compound; symmetry; case; theory; remark; result
amorphous O57Y43 oxide; -; -; ML-DFT-r2SCAN; a learned potential made the glass; predicted energy gap including band tails 3.55 eV
non-crystalline As12Sb21Se28S39; -; -; an ML model of a learned potential; -; density 4.07 g/cm³
Na2LiAu4(10-12); R-3m; -; an ML model of the study of adsorption in HSE06 (starting from r²SCAN+rVV10's structures); -; HSE06-calculated hydrogen adsorption energy ΔE_H -0.15 eV
LiHoSb6Pd6O11; Cm; -; ML-r²SCAN+rVV10; -; formation energy -1.40 eV atom⁻¹
Sr2GaSbSe5(110); Cmc21; -; an ML model of the study of adsorption in HSE06 (starting from r²SCAN's structures); -; HSE06-calculated hydrogen adsorption energy ΔE_H 0.78 eV
Al2BiAs; P-4m2; temp. 300 K; ML-r²SCAN+rVV10; -; k_L (no isotope scattering) 28.7 W/(m·K)
a-Fe39Co29Nb13P19; -; -; ML-DFT-r2SCAN; "a learned potential made the glass; the modulus is about 15% above a fully relaxed glass's"; elastic modulus 157 GPa
BaW3Sb2; C2/m; -; ML-r²SCAN+rVV10; -; bulk modulus K 75 GPa
Na2BaTc2O3(SO4)2; R32; -; ML-DFT-HSE06; -; formation energy -1.76 eV atom⁻¹
Ir(111) deposited on YF3(010); -; -; ML-r²SCAN+rVV10 with HSE06 band edges; -; Φ_Bn 4.54 eV
Fe; Pm-3n; dilute-limit Zn incorporation; ML-DFT-r2SCAN; -; solution enthalpy referenced to the pure solute element 0.24 eV
trigonal SiO2(10-10) grown on cubic BaO(100); -; -; ML-r²SCAN+rVV10 with HSE06 band edges; -; E_v(SiO2) - E_v(BaO) -2.26 eV
HfSiS/single-layer MoTe2; -; -; ML-r²SCAN+rVV10 with HSE06 band edges; this method failed a lab check; Φ_Bn 1.00 eV
CrIr5P; P4/mmm; (102) surface; ML-RPBE; -; adsorption energy of atomic hydrogen at the GGA-RPBE level -0.56 eV
V3TeCl7(01-12); P3m1; -; ML-r²SCAN+U+rVV10; -; E_vac − E_VBM 6.24 eV
SrCoMnN2; P3m1; -; ML-DFT-r2SCAN; -; bulk modulus K 101 GPa